Machine-learning estimates, not calculations

| Formula | Symmetry | System | Theory | Remark | Result |
|---|---|---|---|---|---|
| zinc-blende ZnS | F-43m | silver in place of one zinc atom paired with substitutional sodium on the zinc sublattice | ML-HSE06 | - | binding energy (positive if they attract) (Ag_Zn(+1) + Na_Zn(-1) → Ag_Zn–Na_Zn(0)) 0.52 eV |
| WSe2 | - | interstitial Mo atom carrying total charge 0, bulk 2H | ML-r2SCAN | - | hopping barrier for long-range diffusion 1.51 eV |
| zircon, ZrSiO4 | - | B_Zr-Ti_Zr pair | surrogate HSE06 | shallow levels aren't counted | thermodynamic charge transition level (0/-1) from the valence band 0.98 eV |
| wurtzite AlN | - | In on Al's site next to Zn on Al's site | ML-estimated HSE06 | shallow levels aren't counted | ε(0/-1) − E_V 0.95 eV |